Estimates, from a fitted model

Columns: ML-estimated average atomic volume [Å³ per atom]; ML-estimated point of fusion [kelvins]; ML-estimated thermal conductivity [W/(m K)]; ML-estimated Debye temperature θ_D [K]
rhombohedral K2S19V15 (R-3c, no. 167) is 17.19 1800 2.69 358
AgZr5Sn2H8Br2 is 13.74 1200 14.1 321
Cd2Si3Ag3P6 is 19.59 1200 1.98 295
ZrIn6Cu3S12 is 21.1 1300 1.35 264
Cd2Ge6H6IN9 is 14.01 960 2.87 307
BaO9P3S is 14.80 900 1.66 331
cubic Br6K3La (Fm-3m, no. 225) is 37.9 920 0.75 144
GdGeNiSi is 17.13 1600 18.8 359
CeMn2 is 18.20 1200 5.5 238
Nb0.1Ge2Mo0.9 is 15.48 1700 10.3 504
F2KNO4Se2 is 15.91 520 0.91 213
MnS4Sn2 is 22.2 1000 1.03 235
H5C3Se0.08S0.92I2Cl is 17.70 400 1.41 146
orthorhombic CoF2Ga4H4N2 (Cmmm, no. 65) is 11.69 770 2.64 342
BaNa4Nb2S8 is 24.9 1100 0.88 229
Cu3Se2Br2O6 is 16.44 790 2.22 237
BaF7GaHg is 14.16 940 0.98 248
NbW3S8 is 18.00 1600 24.2 271
Sr3In1.67Co0.33O6 is 14.71 1900 1.99 379
Al3BFeGeO9 is 11.27 1700 3.74 654
Pd2SiY is 17.33 1700 9.4 279
K13N2 is 55.3 460 41.3 114
Na5Rh4Zr4O16F is 11.48 1700 2.80 470
GdH4Cl3O11 (P-1) is 12.33 520 1.61 288
BGaRu2 is 11.86 1900 48.2 459
BiReSe4 is 24.1 1100 2.22 161
B2O6W is 11.64 1100 8.4 400
Co3Cr2Fe3O12 is 10.57 1500 4.50 496
Ag2In4Te7 is 33.2 1000 1.15 158
Cl6FeKRb2 is 28.6 790 1.14 186
orthorhombic Br3Cl2K2Sb (P2_12_12_1, no. 19) is 33.1 680 0.479 149
RbTmF4 is 16.90 1300 2.16 273